Machine-learning estimates, not calculations

With surrogate r2SCAN+rVV10, we obtain for cubic LaS(100) deposited on hexagonal InGaO₃(11-20) (remark: this method failed a lab check: work of separation) an ideal work of separation of 2.5 J m-2. Calculations on tetragonal Cr₅B₃(001) deposited on cubic BeSe(100) with surrogate r2SCAN+rVV10 (remark: this method failed a lab check: work of separation) yield an ideal work of separation of 2.6 J m-2.